Machine-learning estimates for possibly hypothetical materials.

compound & symmetry & method & remark & net spin moment [μB per atom] \\
\hline
TbFe2C2 & P-3m1 & ML-vdW-DF-cx & 4f moments left out & 0.00 \\
C28H30O2Te8La8Ru4 & P-1, #2 & ML-HSE06+D3 & - & 0.00 \\
GeTaF7 & I4122, #98 & ML-r²SCAN+rVV10 & - & 0.00 \\
Fe3GaTl2 & C2/m, #12 & ML-r²SCAN & - & 1.21 \\
BKPdTeO5 & P-1, #2 & ML-r²SCAN & - & 0.00 \\
La5Fe2Ni4AgRu2 & I4/mmm, #139 & ML-r²SCAN & - & 0.00 \\
SrZnO2 & P21/c, #14 & ML-r²SCAN & - & 0.00 \\
Ca3Nd2MnCo3Se6O6 & R-3c, #167 & ML-r²SCAN+rVV10 & 4f moments left out & 0.04 \\
RuO4Pt5 & P4/mmm, #123 & ML-r²SCAN & - & 0.00 \\
LaVSnMo & P4/nmm, #129 & ML-GGA-PBEsol & - & 0.00 \\
CoMo3 & P42/mnm, #136 & ML-r²SCAN+rVV10 & - & 0.00 \\
Ba2MnGaN3 & C2/c & ML-r²SCAN & - & 0.00 \\